Properties predicted by machine learning for known or invented materials (not first-principles results):

Q: What does ML-r2SCAN+rVV10 give for amorphous AlBKOx (Al:B:K = 55:40:5) (remark: a learned potential made the glass)?
A: The density is 2.55 g/cm³.

Task: estimate the ML-r²SCAN result for Mo–Si glass (82 at.% Mo and 18 at.% Si) (remark: a learned potential made the glass).
Answer: density 9.03 g/cm³

Task: estimate the ML-r2SCAN+rVV10 result for amorphous Ga37Se46Te17 (remark: a learned potential made the glass).
Answer: density 4.93 g/cm³

Q: What does ML-r2SCAN+rVV10 give for amorphous aluminum magnesium boron silicon oxide (Mg/(Al+Mg+B+Si) = 0.12, B/(Al+Mg+B+Si) = 0.07, Si/(Al+Mg+B+Si) = 0.04) (remark: a learned potential made the glass)?
A: The density is 3.02 g/cm³.

Task: estimate the ML-r2SCAN+rVV10 result for amorphous Te65P25Si10 oxide (remark: a learned potential made the glass).
Answer: density 4.71 g/cm³

Task: estimate the ML-r2SCAN+rVV10 result for amorphous Sb24S45Se31 (remark: a learned potential made the glass).
Answer: density 4.00 g/cm³

Task: estimate the ML-r2SCAN+rVV10 result for amorphous Sn63Si30Ga7 oxide (remark: a learned potential made the glass).
Answer: density 5.11 g/cm³

Task: estimate the ML-r2SCAN+rVV10 result for amorphous TeNbTaOx (Te:Nb:Ta = 69:23:8) (remark: a learned potential made the glass).
Answer: density 5.49 g/cm³

Q: What does ML-r2SCAN+rVV10 give for amorphous Ga/In-doped SnO2 (10 cation % Ga and 8 cation % In) (remark: a learned potential made the glass)?
A: The density is 6.51 g/cm³.

Task: estimate the ML-r2SCAN+rVV10 result for amorphous Ge–As–Se (38 at.% Ge, 35 at.% As and 27 at.% Se) (remark: a learned potential made the glass).
Answer: density 4.84 g/cm³

Q: What does ML-r²SCAN give for Fe–Nb–B glass (63 at.% Fe, 6 at.% Nb and 31 at.% B) (remark: a learned potential made the glass)?
A: The density is 7.25 g/cm³.

Task: estimate the ML-r2SCAN+rVV10 result for amorphous WAlSnTeOx (W:Al:Sn:Te = 61:28:8:3) (remark: a learned potential made the glass).
Answer: density 5.10 g/cm³

Task: estimate the ML-r2SCAN+rVV10 result for amorphous Si–Sb–Se (31 at.% Si, 11 at.% Sb and 58 at.% Se) (remark: a learned potential made the glass).
Answer: density 3.64 g/cm³

Q: What does ML-r2SCAN+rVV10 give for amorphous WAlOx (W:Al = 66:34) (remark: a learned potential made the glass)?
A: The density is 4.90 g/cm³.

Q: What does ML-r2SCAN+rVV10 give for amorphous LaTiTaHfOx (La:Ti:Ta:Hf = 58:24:9:9) (remark: a learned potential made the glass)?
A: The density is 6.29 g/cm³.

Q: What does ML-r2SCAN+rVV10 give for amorphous Sb–Te–Se (47 at.% Sb, 34 at.% Te and 19 at.% Se) (remark: a learned potential made the glass)?
A: The density is 5.74 g/cm³.

Task: estimate the ML-r2SCAN+rVV10 result for amorphous SiBZrOx (Si:B:Zr = 52:34:14) (remark: a learned potential made the glass).
Answer: density 2.51 g/cm³

Task: estimate the ML-r2SCAN+rVV10 result for amorphous Al86Si8Y6 oxynitride with 50% N (remark: a learned potential made the glass).
Answer: density 3.26 g/cm³

Q: What does ML-r2SCAN+rVV10 give for amorphous HfAlSiOx (Hf:Al:Si = 70:20:10) (remark: a learned potential made the glass)?
A: The density is 7.78 g/cm³.

Task: estimate the ML-r2SCAN+rVV10 result for amorphous Sn89In5Hf4Ga2 oxide (remark: a learned potential made the glass).
Answer: density 6.69 g/cm³

Task: estimate the ML-r2SCAN+rVV10 result for amorphous Zr62Bi38 oxide (remark: a learned potential made the glass).
Answer: density 6.75 g/cm³

Q: What does ML-r2SCAN+rVV10 give for amorphous SiBaBOx (Si:Ba:B = 64:29:7) (remark: a learned potential made the glass)?
A: The density is 3.43 g/cm³.

Q: What does ML-r2SCAN+rVV10 give for amorphous Ta88Co12 oxynitride with 12% N (remark: a learned potential made the glass)?
A: The density is 7.83 g/cm³.

Q: What does ML-r2SCAN+rVV10 give for amorphous bismuth tantalum indium oxide (Ta/(Bi+Ta+In) = 0.16, In/(Bi+Ta+In) = 0.08) (remark: a learned potential made the glass)?
A: The density is 8.36 g/cm³.

Q: What does ML-r2SCAN+rVV10 give for amorphous Al-Zr-Sr-O-N (cation ratio Al:Zr:Sr = 76:15:9, N/(N+O) = 0.22) (remark: a learned potential made the glass)?
A: The density is 3.68 g/cm³.

Q: What does ML-r2SCAN+rVV10 give for amorphous Al-Si-O-N (cation ratio Al:Si = 56:44, N/(N+O) = 0.46) (remark: a learned potential made the glass)?
A: The density is 2.99 g/cm³.

Task: estimate the ML-r2SCAN+rVV10 result for amorphous YBiHfOx (Y:Bi:Hf = 41:35:24) (remark: a learned potential made the glass).
Answer: density 7.54 g/cm³

Q: What does ML-r2SCAN+rVV10 give for amorphous HfTiTaOx (Hf:Ti:Ta = 58:28:14) (remark: a learned potential made the glass)?
A: The density is 7.85 g/cm³.

Task: estimate the ML-r2SCAN+rVV10 result for amorphous Nb45La25Ge19P11 oxide (remark: a learned potential made the glass).
Answer: density 4.74 g/cm³

Task: estimate the ML-r2SCAN+rVV10 result for amorphous tantalum hafnium oxide (Hf/(Ta+Hf) = 0.23) (remark: a learned potential made the glass).
Answer: density 7.93 g/cm³

Task: estimate the ML-r2SCAN+rVV10 result for amorphous Ge–As–Sb–Te (39 at.% Ge, 19 at.% As, 6 at.% Sb and 36 at.% Te) (remark: a learned potential made the glass).
Answer: density 5.41 g/cm³

Q: What does ML-r2SCAN+rVV10 give for amorphous TiBNbOx (Ti:B:Nb = 40:34:26) (remark: a learned potential made the glass)?
A: The density is 3.54 g/cm³.